Q: What does ML-r²SCAN+rVV10 with HSE06 band edges give for F-43m ScAuSn(100) on P63mc GaN(10-10)?
A: The valence offset (film less substrate) is 2.42 eV.

Task: estimate the ML-r²SCAN+rVV10 with HSE06 band edges result for the Pnma AlO2H (100)/C2/c SrY4O7 (100) heterojunction.
Answer: valence offset (film less substrate) -1.50 eV

Task: estimate the ML-r²SCAN+rVV10 with HSE06 band edges result for the I-42d CuAlS2 (110)/Pnma Ca2Sn (001) heterojunction.
Answer: valence offset (film less substrate) -2.05 eV

Task: estimate the ML-r²SCAN+rVV10 with HSE06 band edges result for the C2/c Ta2O5 (110)/Pnma GdGaO3 (100) heterojunction (remark: 4f levels left out).
Answer: valence offset (film less substrate) 0.46 eV

Task: estimate the ML-r²SCAN+rVV10 with HSE06 band edges result for the P42/mnm NiF2 (101)/P63mc GaN (10-10) heterojunction.
Answer: valence offset (film less substrate) -1.59 eV

Task: estimate the ML-r²SCAN+rVV10 with HSE06 band edges result for Ibam SiS2(010) on Fm-3m PbTe(100).
Answer: valence offset (film less substrate) -2.30 eV

Q: What does ML-r²SCAN+rVV10 with HSE06 band edges give for the P42/nmc ZrO2 (100)/Immm RbO (011) heterojunction, fit 2?
A: The valence offset (film less substrate) is -2.75 eV.

Q: What does ML-r²SCAN+rVV10 with HSE06 band edges give for the Cmcm Ta3N5 (023)/Fm-3m Rb2PtCl6 (100) heterojunction, fit 4?
A: The valence offset (film less substrate) is 1.41 eV.

Task: estimate the ML-r²SCAN+rVV10 with HSE06 band edges result for the P-4m2 AlInP2 (001) [zincblende (100)]/I-42d CuAlS2 (110) heterojunction.
Answer: valence offset (film less substrate) 0.32 eV

Q: What does ML-r²SCAN+rVV10 with HSE06 band edges give for the I-42m Cu2ZnSiTe4 (001)/P212121 BaSiO3 (001) heterojunction?
A: The valence offset (film less substrate) is 3.16 eV.

Q: What does ML-r²SCAN+rVV10 with HSE06 band edges give for I-42m Cu2ZnGeS4(001) on I-42d CuAlS2(101)?
A: The valence offset (film less substrate) is 0.67 eV.

Task: estimate the ML-r²SCAN+rVV10 with HSE06 band edges result for the Fm-3m CaSe (100)/Cmc21 SrBi2Ta2O9 (100) heterojunction.
Answer: valence offset (film less substrate) 1.95 eV

Q: What does ML-r²SCAN+rVV10 with HSE06 band edges give for the Fm-3m K2PdCl6 (111)/Cmcm TlI (010) heterojunction?
A: The valence offset (film less substrate) is -2.01 eV.

Task: estimate the ML-r²SCAN+rVV10 with HSE06 band edges result for the Pa-3 SrN2O6 (110)/F-43m ZnS (110) heterojunction.
Answer: valence offset (film less substrate) -3.14 eV

Q: What does ML-r²SCAN+rVV10 with HSE06 band edges give for the Cmcm CaPtO3 (110)/P42/nmc HfO2 (001) heterojunction, fit 2?
A: The valence offset (film less substrate) is 1.92 eV.

Q: What does ML-r²SCAN+rVV10 with HSE06 band edges give for the R-3 CaSnF6 (01-12)/Pnma Ca2Si (100) heterojunction?
A: The valence offset (film less substrate) is -6.93 eV.

Q: What does ML-r²SCAN+rVV10 with HSE06 band edges give for the C2/m MnPS3 (001)/Pm-3m KMnF3 (111) heterojunction?
A: The valence offset (film less substrate) is -0.25 eV.

Task: estimate the ML-r²SCAN+rVV10 with HSE06 band edges result for the P3121 BaZnO2 (10-10)/Pnnm RuP2 (010) heterojunction.
Answer: valence offset (film less substrate) -1.42 eV

Task: estimate the ML-r²SCAN+rVV10 with HSE06 band edges result for R-3m GeSb2Te4(0001) on P-4m2 AlGaAs2(100) [zincblende (110)], fit 2.
Answer: valence offset (film less substrate) 0.34 eV

Q: What does ML-r²SCAN+rVV10 with HSE06 band edges give for P42/mnm ZnF2(100) on P63/mmc Na3Sb(0001)?
A: The valence offset (film less substrate) is -5.27 eV.

Q: What does ML-r²SCAN+rVV10 with HSE06 band edges give for the R-3m KLaTe2 (0001)/I-42d CuInSe2 (101) heterojunction, fit 2?
A: The valence offset (film less substrate) is 1.05 eV.

Task: estimate the ML-r²SCAN+rVV10 with HSE06 band edges result for R3m GeTe(11-20) on Pmc21 InGaN2(100) [wurtzite (11-20)].
Answer: valence offset (film less substrate) 1.65 eV

Task: estimate the ML-r²SCAN+rVV10 with HSE06 band edges result for the Fm-3m CaF2 (110)/P63/mmc WSe2 (0001) heterojunction.
Answer: valence offset (film less substrate) -3.87 eV

Task: estimate the ML-r²SCAN+rVV10 with HSE06 band edges result for the Fm-3m Li2S (110)/F-43m InAs (110) heterojunction.
Answer: valence offset (film less substrate) -1.87 eV